Calculated results with some random noise added

wurtzite GaN [P63mc], C on N's site next to Mn on Ga's site by approximate HSE06 → binding energy for neutral pair from neutral constituents (energy cost of separating the pair) 1.4 eV
GaAs (gallium arsenide), $\mathrm{B_{Ga}}$-$\mathrm{O_{As}}$ by approximate HSE06 → binding energy for Fermi level in the middle of the gap (energy cost of separating the pair) 0.19 eV
m-hafnium oxide, $\mathrm{Ba_{Hf}}$-$\mathrm{Sn_{Hf}}$ by approximate HSE06 → binding energy for ($\mathrm{Ba_{Hf}}$-$\mathrm{Sn_{Hf}}$)$^{2-}$ from $\mathrm{Ba_{Hf}}^{2-}$ + $\mathrm{Sn_{Hf}}^{0}$ (energy cost of separating the pair) 0.42 eV
hexagonal lanthanum oxide, $\mathrm{F_{O}}$-$\mathrm{N_{O}}$ by approximate HSE06 → binding energy for ($\mathrm{F_{O}}$-$\mathrm{N_{O}}$)$^{0}$ from $\mathrm{F_{O}}^{+}$ + $\mathrm{N_{O}}^{-}$ (energy cost of separating the pair) -0.2 eV
monoclinic zirconia [P2$_{1}$/c, no. 14], $\mathrm{Al_{Zr}}$-$\mathrm{Ge_{Zr}}$ by approximate HSE06 → binding energy for neutral pair from neutral constituents (energy cost of separating the pair) 0.41 eV
wurtzite AlN [P63mc], Zn on Al's site next to a vacancy of Al by approximate HSE06 (remark: Zn_Al–v_Al can rearrange into a lower defect; v_Al can rearrange into a lower defect) → binding energy for Fermi level in the middle of the gap (energy cost of separating the pair) -0.76 eV
InGaZnO$_{4}$ (IGZO) [P2/m, no. 10], $\mathrm{Ga_{Zn}}$-$\mathrm{Sn_{Ga}}$, compositionally ordered alloy by approximate HSE06 → binding energy for ($\mathrm{Ga_{Zn}}$-$\mathrm{Sn_{Ga}}$)$^{2+}$ from $\mathrm{Ga_{Zn}}^{+}$ + $\mathrm{Sn_{Ga}}^{+}$ (energy cost of separating the pair) -0.24 eV
ZnSe (zinc selenide), $\mathrm{Al_{Zn}}$-$\mathrm{V_{Se}}$ by approximate HSE06 → binding energy for ($\mathrm{Al_{Zn}}$-$\mathrm{V_{Se}}$)$^{3+}$ from $\mathrm{Al_{Zn}}^{+}$ + $\mathrm{V_{Se}}^{2+}$ (energy cost of separating the pair) -1.35 eV
β-silicon nitride, $\mathrm{C_{N}}$-$\mathrm{Ti_{Si}}$ by approximate HSE06 → binding energy for ($\mathrm{C_{N}}$-$\mathrm{Ti_{Si}}$)$^{-}$ from $\mathrm{C_{N}}^{-}$ + $\mathrm{Ti_{Si}}^{0}$ (energy cost of separating the pair) 0.28 eV
alpha-alumina, $\mathrm{Hf_{Al}}$-$\mathrm{Mg_{Al}}$ by approximate HSE06 → binding energy for ($\mathrm{Hf_{Al}}$-$\mathrm{Mg_{Al}}$)$^{0}$ from $\mathrm{Hf_{Al}}^{+}$ + $\mathrm{Mg_{Al}}^{-}$ (energy cost of separating the pair) 0.68 eV
GaSb (gallium antimonide), $\mathrm{Te_{Sb}}$-$\mathrm{Te_{Sb}}$ by approximate HSE06 → binding energy for Fermi level at the valence band maximum (energy cost of separating the pair) -0.25 eV
alpha-quartz silica, $\mathrm{Zr_{Si}}$-$\mathrm{Li_{i}}$ by approximate HSE06 → binding energy for ($\mathrm{Zr_{Si}}$-$\mathrm{Li_{i}}$)$^{0}$ from $\mathrm{Zr_{Si}}^{0}$ + $\mathrm{Li_{i}}^{0}$ (energy cost of separating the pair) 1.84 eV
4H-silicon carbide, $\mathrm{H_{i}}$-$\mathrm{O_{i}}$ by approximate HSE06 → binding energy for ($\mathrm{H_{i}}$-$\mathrm{O_{i}}$)$^{+}$ from $\mathrm{H_{i}}^{+}$ + $\mathrm{O_{i}}^{0}$ (energy cost of separating the pair) 2.23 eV
Ge (germanium), $\mathrm{C_{Ge}}$-$\mathrm{Sb_{Ge}}$ by approximate HSE06 → binding energy for Fermi level at the valence band maximum (energy cost of separating the pair) -0.05 eV
HfZrO$_{4}$ (HZO) [Pc, no. 7], $\mathrm{La_{Zr}}$-$\mathrm{Sr_{Hf}}$, compositionally ordered alloy by approximate HSE06 (remark: the host may rearrange around La_Zr–Sr_Hf(+1); the host may rearrange around Sr_Hf(+1)) → binding energy for ($\mathrm{La_{Zr}}$-$\mathrm{Sr_{Hf}}$)$^{+}$ from $\mathrm{La_{Zr}}^{0}$ + $\mathrm{Sr_{Hf}}^{+}$ (energy cost of separating the pair) 0.62 eV
beta-Ga2O3 [C2/m], Al on Ga's site next to a vacancy of O by approximate HSE06 → binding energy for ($\mathrm{Al_{Ga}}$-$\mathrm{V_{O}}$)$^{0}$ from $\mathrm{Al_{Ga}}^{0}$ + $\mathrm{V_{O}}^{0}$ (energy cost of separating the pair) 0.18 eV